Estimated by a model fitted to DFT

orthorhombic Ru2Si(001)/orthorhombic lanthanum rhodate (100); surrogate r2SCAN+rVV10 (remark: this method failed a lab check: work of separation); work of separation per unit area: 3.43 J/m^2
tetragonal cobalt distannide (100)/cubic LaRu2(111); surrogate r2SCAN+rVV10; work of separation per unit area: 2.52 J/m^2
I4/mmm NbPd3(112) on Fm-3m Cu(110); surrogate r2SCAN+rVV10; work of separation per unit area: 3.54 J/m^2
I4/m Ti5Se4(110) on Pnma NiSi(001); surrogate r2SCAN+rVV10; work of separation per unit area: 1.46 J/m^2
hexagonal carbon(0001)/cubic holmium monotelluride (100); surrogate r2SCAN+rVV10; work of separation per unit area: 0.33 J/m^2
Rh(001) on C-ended Ti3AlC(001) (antiperovskite structure); surrogate r2SCAN+rVV10 (remark: this method has passed no lab check, and failed one on pairs that react); interface separation energy: 4.86 J/m^2
hexagonal potassium antimonide (10-10)/trigonal magnesium chloride (0001); surrogate r2SCAN+rVV10; work of separation per unit area: 0.17 J/m^2
rhombohedral barium hexafluorostannate (10-10)/cubic sodium hydride (100); surrogate r2SCAN+rVV10; work of separation per unit area: 0.37 J/m^2
cubic ScPt3(111)/cubic ThRh3(100); surrogate r2SCAN+rVV10; work of separation per unit area: 3.98 J/m^2
tetragonal TaNi2(110)/hexagonal LaGa2(0001); surrogate r2SCAN+rVV10; work of separation per unit area: 3.64 J/m^2
cubic MgAu(111)/tetragonal copper indium sulfide (110); surrogate r2SCAN+rVV10 (remark: this method failed a lab check: work of separation); work of separation per unit area: 1.31 J/m^2
orthorhombic copper germanium telluride (010)/hexagonal LaGa2(10-11); surrogate r2SCAN+rVV10; work of separation per unit area: 1.32 J/m^2
titanium disilicide (010) (Cmcm)/hexagonal Pm(0001); surrogate r2SCAN+rVV10; work of separation per unit area: 3.13 J/m^2
tetragonal TaNi2(001)/cubic TmTl(110); surrogate r2SCAN+rVV10; work of separation per unit area: 3.29 J/m^2
dinickel boride (101)/beryllium(0001) interface; surrogate r2SCAN+rVV10 (remark: this method has passed no lab check, and failed one on pairs that react); interface separation energy: 4.23 J/m^2
hexagonal strontium(10-11)/tetragonal Ti4O5(100); surrogate r2SCAN+rVV10; work of separation per unit area: 1.47 J/m^2